Estimated by a model fitted to DFT

Compound  Functional  Remark  Result
Pm-3m TbMg(100) on Fm-3m CaO(100)  surrogate r2SCAN+rVV10  this method failed a lab check: work of separation  work per unit area to separate the interface into two free surfaces 1.1 J/m2
tungsten(110) (Im3̄m)/silver hexafluoroantimonate (110) (Ia3̄)  surrogate r2SCAN+rVV10  this method failed a lab check: work of separation  work per unit area to separate the interface into two free surfaces 2.82 J/m2
BaMoO₃(110) (Pm3̄m)/Ga₄GeO₈(001) (C2/m)  surrogate r2SCAN+rVV10  this method failed a lab check: work of separation  work per unit area to separate the interface into two free surfaces 1.48 J/m2
P43212 ZnP2(001) on Pnma Ca2SiO4(100)  surrogate r2SCAN+rVV10  -  work per unit area to separate the interface into two free surfaces 0.96 J/m2
NbIr₃(110) (Pm3̄m)/HoRh(110) (Pm3̄m)  surrogate r2SCAN+rVV10  -  work per unit area to separate the interface into two free surfaces 4.31 J/m2
NbRh₃(111) (Pm3̄m)/molybdenum dioxide (100) (P2₁/c)  surrogate r2SCAN+rVV10  -  work per unit area to separate the interface into two free surfaces 2.74 J/m2
palladium(111) (Fm3̄m)/lanthanum tristannide (111) (Pm3̄m)  surrogate r2SCAN+rVV10  -  work per unit area to separate the interface into two free surfaces 3.23 J/m2
I4/mcm CoSn2(101) on C2/c LaNbO4(110)  surrogate r2SCAN+rVV10  this method failed a lab check: work of separation  work per unit area to separate the interface into two free surfaces 0.55 J/m2
P3121 BeF2(10-11) on Fm-3m RbI(110)  surrogate r2SCAN+rVV10  -  work per unit area to separate the interface into two free surfaces 0.43 J/m2
Pnma SrH2(100) on Fm-3m KBr(100)  surrogate r2SCAN+rVV10  -  work per unit area to separate the interface into two free surfaces 0.25 J/m2
I41/amd TbVO4(100) on R-3m Sr2NI(0001)  surrogate r2SCAN+rVV10  -  work per unit area to separate the interface into two free surfaces 0.24 J/m2
KYS₂(0001) (R3̄m)/molybdenum disulfide (0001) (P6₃/mmc)  surrogate r2SCAN+rVV10  -  work per unit area to separate the interface into two free surfaces 0.22 J/m2
Nb₃B₂(110) (P4/mbm)/HoTl(110) (Pm3̄m)  surrogate r2SCAN+rVV10  -  work per unit area to separate the interface into two free surfaces 3.24 J/m2
R-3m TlErS2(0001) on Fm-3m CdF2(111)  surrogate r2SCAN+rVV10  -  work per unit area to separate the interface into two free surfaces 0.33 J/m2
molybdenum(100) (Im3̄m)/tantalum dioxide (110) (P4₂/mnm)  surrogate r2SCAN+rVV10  -  work per unit area to separate the interface into two free surfaces 2.57 J/m2
P42/mnm GeO2(100) on Fdd2 PtF4(010)  surrogate r2SCAN+rVV10  -  work per unit area to separate the interface into two free surfaces 0.54 J/m2
tin(100) (I4₁/amd)/niobium diboride (112̄0) (P6/mmm)  surrogate r2SCAN+rVV10  -  work per unit area to separate the interface into two free surfaces 1.92 J/m2
TaIr₃(100) (Pm3̄m)/beryllium sulfide (100) (F4̄3m)  surrogate r2SCAN+rVV10  this method failed a lab check: work of separation  work per unit area to separate the interface into two free surfaces 2.08 J/m2
Pm-3m ScAl3(110) on Fm-3m CaS(100)  surrogate r2SCAN+rVV10  this method failed a lab check: work of separation  work per unit area to separate the interface into two free surfaces 0.93 J/m2
gold(111) (Fm3̄m)/nickel monoaluminide (110) (Pm3̄m)  surrogate r2SCAN+rVV10  -  work per unit area to separate the interface into two free surfaces 2.75 J/m2
MnIr(112) (P4/mmm)/vanadium monoboride (111) (Cmcm)  surrogate r2SCAN+rVV10  -  work per unit area to separate the interface into two free surfaces 4.52 J/m2
gold(001) on Ti-terminated Mn5Si3-type pentatitanium trisilicide (101̄1)  surrogate r2SCAN+rVV10  this method has passed no lab check, and failed one on pairs that react  reversible work per unit area to separate the interface into two free surfaces 3.66 J/m2
thallium iodide (111) (Cmcm)/silver gallium selenide (110) (I4̄2d)  surrogate r2SCAN+rVV10  -  work per unit area to separate the interface into two free surfaces 0.43 J/m2
copper indium oxide (112̄0) (R3̄m)/VFeSb(100) (F4̄3m)  surrogate r2SCAN+rVV10  -  work per unit area to separate the interface into two free surfaces 1.89 J/m2